Surrogate-model predictions

1. rock-salt MgO, N substituting for O next to a Sn_Mg substitution: surrogate HSE06 (remark: shallow levels aren't counted) E(+2/+1) − E_VBM 0.72 eV
2. 4H-SiC (P63mc), Se on C's site next to Ti on Si's site: ML-estimated HSE06 (remark: shallow levels aren't counted) location of ε(+2/+1) above the valence band edge 1.86 eV
3. monoclinic ZrO2, empty O lattice site adjacent to a single Zr vacancy: ML-estimated HSE06 (remark: shallow levels aren't counted) (+1/0) level measured from the valence band maximum 1.59 eV
4. β-Ga2O3, Ni at an interstitial site with interstitial Na as its nearest neighbour: ML-predicted HSE06 (remark: shallow levels aren't counted) transition level above valence band (+2/+1) 2.87 eV